Learned estimates of DFT results (not simulated directly).

## Ag2MgP2S6 in C2/c, at 300 K
ML-r²SCAN+rVV10 results
monoisotopic lattice thermal conductivity: 1.32 W/(m K)

## Ca6Ga2As2Se5 in R-3m
ML-r²SCAN+rVV10 results
isotopically pure average lattice thermal conductivity at 300 K (r2SCAN, BTE): 5.7 W/(m K)

## Rb2Au2Sn in Fdd2, at 300 K
ML-r2SCAN meta-GGA results
monoisotopic lattice thermal conductivity: 0.35 W/(m K)

## Na3In4Ga4Ag6Te18Au3 in P1, #1, temperature: 300 K
ML-r²SCAN+rVV10 results
monoisotopic lattice thermal conductivity: 0.275 W/(m K)

## NiMgGeO4 in Imma, #74, temperature: 300 K
ML-r²SCAN+U results
monoisotopic lattice thermal conductivity: 35 W/(m K)

## Li2Si2S5 in Aem2
ML-r2SCAN meta-GGA results
isotopically pure average lattice thermal conductivity at 300 K (r2SCAN, BTE): 4.1 W/(m K)

## LiCe2Sm6Y3Al4Te24 in P-1, temperature: 300
ML-r²SCAN+rVV10 results
isotopically pure average lattice thermal conductivity at 300 K (r2SCAN, BTE): 0.78 W/(m K)

## Bi3Fe4YO10 in P21, #4, temperature: 300 K
ML-r²SCAN+U results
monoisotopic lattice thermal conductivity: 1.60 W/(m K)